Estimates from a network trained on simulations for possibly hypothetical materials.

With ML-r²SCANh, we obtain for YIn2BiO6 (P4/n, No. 85) a predicted band gap of 3.37 eV. With ML-r²SCAN, we obtain for Zr6In5Ag (Immm, No. 71) a plasma frequency of 4.05 eV.